Machine-learning estimates, not calculations

crystal & functional & remark & result \\
\hline
orthorhombic perovskite-structured LaInO3(100)/Na(110) interface & ML-predicted r2SCAN+rVV10 & this method failed a lab check: a work of adhesion's change between two substrates & interface separation energy 1.16 J m-2 \\
RuO2(100) [P42/mnm] grown on Mg(10-11) [P63/mmc] & ML-predicted r2SCAN+rVV10 & - & work of separation per unit area 3.68 J m-2 \\
Fe(110) on MoN(10−11) (δ-MoN structure) & ML-predicted r2SCAN+rVV10 & this method has passed no lab check, and failed one on pairs that react & interface separation energy 4 J m-2 \\
Na2PtO2(010) [Immm] grown on InSb(100) [F-43m] & ML-predicted r2SCAN+rVV10 & - & work of separation per unit area 0.79 J m-2 \\
CaO2(001) [I4/mmm] grown on GdNbO4(010) [C2/c] & ML-predicted r2SCAN+rVV10 & - & work of separation per unit area 0.61 J m-2 \\
Cu2GeTe3(101) [Imm2] grown on Cs2PtCl6(111) [Fm-3m] & ML-predicted r2SCAN+rVV10 & this method failed a lab check: work of separation & work of separation per unit area 0.39 J m-2 \\
Nb(110) [Im-3m] grown on ThOS(001) [P4/nmm] & ML-predicted r2SCAN+rVV10 & this method failed a lab check: work of separation & work of separation per unit area 2.4 J m-2 \\
Ir(100) [Fm-3m] grown on Y2C3(100) [I-43d] & ML-predicted r2SCAN+rVV10 & - & work of separation per unit area 3.75 J m-2 \\
Hf5Ge3(10-10) [P63/mcm] grown on Ti3AlN(100) [Pm-3m] & ML-predicted r2SCAN+rVV10 & - & work of separation per unit area 3.39 J m-2 \\
Fm-3m Ca(100) on Fm-3m Ir(110) & ML-predicted r2SCAN+rVV10 & - & work of separation per unit area 3.61 J m-2 \\
RuB2(001) [Pmmn] grown on NiSi2(110) [Fm-3m] & ML-predicted r2SCAN+rVV10 & - & work of separation per unit area 3.14 J m-2 \\
K2PdCl4(001) [P4/mmm] grown on Al2O3(01-12) [R-3c] & ML-predicted r2SCAN+rVV10 & - & work of separation per unit area 0.41 J m-2 \\
I4/mmm Sr4As2O(101) on P41212 SiO2(101) & ML-predicted r2SCAN+rVV10 & - & work of separation per unit area 2.55 J m-2 \\
HfMo2(100) [Fd-3m] grown on SrZnF4(001) [I41/a] & ML-predicted r2SCAN+rVV10 & this method failed a lab check: work of separation & work of separation per unit area 2.02 J m-2 \\
PtTe2(0001) [P-3m1] grown on LaRh2(111) [Fd-3m] & ML-predicted r2SCAN+rVV10 & - & work of separation per unit area 1.78 J m-2 \\
Y3TaO7(110) [C2221] grown on Sc2O2S(0001) [P63/mmc] & ML-predicted r2SCAN+rVV10 & - & work of separation per unit area 2.13 J m-2 \\
Ir2Si(010) [Pnma] grown on TaB2(10-11) [P6/mmm] & ML-predicted r2SCAN+rVV10 & - & work of separation per unit area 3.59 J m-2 \\
Ir3Ge7(110) [Im-3m] grown on PtAs2(110) [Pa-3] & ML-predicted r2SCAN+rVV10 & this method failed a lab check: work of separation & work of separation per unit area 2.22 J m-2 \\
Im-3m Cr(111) on Pm-3m ZrIr3(111) & ML-predicted r2SCAN+rVV10 & - & work of separation per unit area 4.38 J m-2 \\
Rb2PtCl6(111) [Fm-3m] grown on Ba3Nb2O8(0001) [R-3m] & ML-predicted r2SCAN+rVV10 & - & work of separation per unit area 0.36 J m-2 \\
ScSi(111) [Cmcm] grown on PdSi(101) [Pnma] & ML-predicted r2SCAN+rVV10 & - & work of separation per unit area 2.3 J m-2 \\
Fm-3m Rh(111) on C2/m Gd3BiO3(20-1) & ML-predicted r2SCAN+rVV10 & this method failed a lab check: work of separation & work of separation per unit area 3.2 J m-2 \\
I41/amd Mo2N(001) on P4/mbm V3B2(201) & ML-predicted r2SCAN+rVV10 & - & work of separation per unit area 4.32 J m-2 \\
R-3m As(0001) on P-3m1 HfS2(0001) & ML-predicted r2SCAN+rVV10 & this method failed a lab check: work of separation & work of separation per unit area 0.36 J m-2 \\
BeTe(111)B [F-43m] grown on AgScSe2(0001) [P-3m1] & ML-predicted r2SCAN+rVV10 & - & work of separation per unit area 1.08 J m-2 \\
Pm-3m PdCu3(100) on F-43m NbFeSb(100) & ML-predicted r2SCAN+rVV10 & this method failed a lab check: work of separation & work of separation per unit area 3.13 J m-2 \\
RbDyO2(10-14) [R-3m] grown on RuAs2(001) [Pnnm] & ML-predicted r2SCAN+rVV10 & - & work of separation per unit area 0.87 J m-2 \\
MgO(100) [Fm-3m] grown on Pr2O2S(0001) [P-3m1] & ML-predicted r2SCAN+rVV10 & - & work of separation per unit area 0.59 J m-2 \\
CuAl(001) [C2/m] grown on ThCl4(001) [I41/amd] & ML-predicted r2SCAN+rVV10 & this method failed a lab check: work of separation & work of separation per unit area 0.63 J m-2 \\
Cmcm ZrSi2(010) on Pm-3m Ni3Si(100) & ML-predicted r2SCAN+rVV10 & - & work of separation per unit area 5.29 J m-2 \\
V3B2(110) [P4/mbm] grown on Mg(10-10) [P63/mmc] & ML-predicted r2SCAN+rVV10 & - & work of separation per unit area 2.97 J m-2 \\
Ca4Bi2O(001) [I4/mmm] grown on SrCaSi(100) [Pnma] & ML-predicted r2SCAN+rVV10 & - & work of separation per unit area 0.86 J m-2 \\